Surrogate-model predictions

ML-HSE gives Mg on In's site next to interstitial Li in bixbyite In2O3 (Ia-3) an association energy (Mg_In⁻ + Li_i⁺ ⇌ (Mg_In–Li_i)⁰, positive means attraction) of 0.64 eV.
ML-HSE predicts that a pair made of O-site Se and Al-site C in alpha-Al2O3 (#167) has an association energy (C_Al²⁻ + Se_O⁰ ⇌ (C_Al–Se_O)²⁻, positive means attraction) of 2.05 eV.
estimated HSE predicts that interstitial Fe next to interstitial Si in diamond cubic Si (Fd-3m) has an association energy (Fe_i⁰ + Si_i⁻ ⇌ (Fe_i–Si_i)⁻, positive means attraction) of 1.55 eV.
ML-HSE predicts that a pair made of O-site Te and O-site As in low quartz (SiO2) has an association energy (As_O⁰ + Te_O⁰ ⇌ (As_O–Te_O)⁰, positive means attraction) of 1.02 eV.